Approximate values: calculated results with some random noise added.

With approximate r²SCAN, the solute-vacancy binding energy (positive if they attract) for diffusion of Ti-site Si via Ti vacancies in hcp titanium (P63/mmc, hexagonal) is 0.10 eV.
In the approximate r²SCAN description of C in place of Si at the interface of GaP on Si(001) (0.84×10¹⁴ per cm²), the segregation energy (from the interior of Si) is -0.4 eV.
Approximate HSE06 | the O_F–Y_Ca pair in calcium fluoride (Fm-3m, cubic) | binding energy (positive if they attract) (O_F(-1) + Y_Ca(+1) → O_F–Y_Ca(0)) | about 1.10 eV
The approximate HSE06+SOC functional places the electron barrier from the first layer into the second for the AlxGa1−xSb (x = 0.6875)/AlSb heterojunction, strained to AlSb (110) at -0.20 eV.
What does approximate r²SCAN+rVV10 with HSE06 band edges give for the electron barrier from the lower sheet into the upper of the 2D heterostructure SiH/WSe2? about 0.61 eV.
Note on a film of cubic SiC2N4(110) on cubic ErAuSn(110) (remark: 4f levels left out): valence offset (film less substrate) with approximate r²SCAN+rVV10 with HSE06 band edges is -3.21 eV.
Entry for In migration by the vacancy mechanism in BAs (F-43m, zinc-blende, on B's site, paired with a vacancy of B, charge -3) (remark: The r2SCAN search in 216 sites also met a path whose top is at only about 3.4 eV): approximate r²SCAN top of the highest hop in which the guest moves = about 1.3 eV.
